{"formula": "amorphous Si0.73Al0.27O1.22N0.43", "xc": "an ML model of a learned potential", "mass density (ρ) [g cm⁻³]": 2.60}
{"formula": "amorphous As35Te30Si19Ga8Se8", "xc": "an ML model of a learned potential", "mass density (ρ) [g cm⁻³]": 4.50}
{"formula": "amorphous Se91Te9", "xc": "an ML model of a learned potential", "mass density (ρ) [g cm⁻³]": 4.26}
{"formula": "amorphous SiO2-Al2O3-La2O3 (molar ratio 69.3:24.8:5.9)", "xc": "an ML model of a learned potential", "mass density (ρ) [g cm⁻³]": 2.81}
{"formula": "amorphous Au41La34Ti25 oxide", "xc": "an ML model of a learned potential", "mass density (ρ) [g cm⁻³]": 5.54}
{"formula": "amorphous Te51As24Ge13S12", "xc": "an ML model of a learned potential", "mass density (ρ) [g cm⁻³]": 4.92}
{"formula": "amorphous Te92As8", "xc": "an ML model of a learned potential", "mass density (ρ) [g cm⁻³]": 5.83}
{"formula": "amorphous Mg0.54Si0.46O1.29N0.11", "xc": "an ML model of a learned potential", "mass density (ρ) [g cm⁻³]": 2.71}
{"formula": "amorphous Ga63Se19Sb9Te9", "xc": "an ML model of a learned potential", "mass density (ρ) [g cm⁻³]": 4.98}
{"formula": "amorphous SiO2-Y2O3 (molar ratio 98:2)", "xc": "an ML model of a learned potential", "mass density (ρ) [g cm⁻³]": 2.28}
{"formula": "amorphous Zr61Si39 oxynitride with 8% N", "xc": "an ML model of a learned potential", "mass density (ρ) [g cm⁻³]": 4.14}
{"formula": "amorphous SiO2-TiO2-La2O3 (molar ratio 72.9:22.9:4.2)", "xc": "an ML model of a learned potential", "mass density (ρ) [g cm⁻³]": 2.75}
{"formula": "amorphous As50Se25Ga15Te10", "xc": "an ML model of a learned potential", "mass density (ρ) [g cm⁻³]": 4.74}
{"formula": "amorphous SiO2-Sc2O3 (molar ratio 81.7:18.3)", "xc": "an ML model of a learned potential", "mass density (ρ) [g cm⁻³]": 2.58}
{"formula": "amorphous Ga0.72Mg0.28O0.8N0.38", "xc": "an ML model of a learned potential", "mass density (ρ) [g cm⁻³]": 3.98}
{"formula": "amorphous As31Sb7Ga6S56", "xc": "an ML model of a learned potential", "mass density (ρ) [g cm⁻³]": 3.35}